Learned estimates of DFT results for materials that may not exist:

| formula | symmetry | functional | estimated VBM–CBM gap [eV] |
|---|---|---|---|
| ZrNp<sub>2</sub>Rb<sub>3</sub>S<sub>6</sub> | C2/m, No. 12 | ML-DFT-HSE06 | 0.00 |